Estimates, from a fitted model

Table. ML-estimated highest optical phonon frequency [cm⁻¹].
Nb4 Pd3 Yb16: 171
Hf₀.₇₄Ti₀.₂₆S₂: 355
Eu1 O6 Sr2 V1: 822
Eu2 O11 Ti4: 820
As2 Ca2 O7: 960
As1 Cl4 Ga1 (space group No. 141): 404
ordered Al₀.₅In₀.₅F₃: 661
Cs4 Li3 O12: 1090
GeAg2FeS4: 381
Na2 O2 Zn1: 575
Na1 P2 Sm1: 359
Dy2 Ga1 H12 La1: 1609
Al2 Ba1 P2: 450
Ba1 Gd2 O4 (space group No. 139): 584
I4 Re1: 225
SrP2O5: 1200
Mg₂As₁.₄P₀.₆O₇: 1143
Ba1 Br9 Re1: 284
Cs1 Sn1 Te3 (space group No. 2): 205
Mg2 O6 Pt1 Zn2: 653
As2 C2 Hg1 S2: 1234
C6 Y1: 1680
Ga2 Hg1 O4: 736
Ca0.93Sr0.07ZnO2: 627
Fe1 Na2 O8 W2: 901
Sn₀.₃₂Ge₀.₆₈: 269
O12 Pt1 Yb6: 645
BaZr₀.₈Nb₀.₂S₃: 428
LiBr₀.₇₂Cl₀.₂₈: 211
Dy5Nb3O15: 832
Al1 O4 V1: 1017
Tl2ReF6: 589